Properties predicted by machine learning for materials that may not exist (not first-principles results)

ML-DFT (r2SCAN) predicts that Rb2Sb4S7 (P21/c, monoclinic) has a shear modulus of 10.0 GPa.
ML-DFT (r2SCAN) predicts that MnBSe (P21/c, monoclinic) has a plasma frequency of 1.11 eV.
ML-DFT (r2SCAN) gives the (103) face of Pd3Ni6TlMn2 (P4/mmm, tetragonal) a work function of 4.48 eV.
ML-r²SCAN+U gives Ga7Mn8Li9F48 (P-31c, trigonal) a shear modulus of 35.6 GPa.